Estimated by a model fitted to DFT

Task: estimate the ML-estimated r²SCAN+rVV10 result for WN (0001) on Ti3SiC2 (0001).
Answer: separation work 7 J/m2

Task: estimate the ML-estimated r²SCAN+rVV10 result for YGa2 (11-20) on Mn2Au (110).
Answer: separation work 2.41 J/m2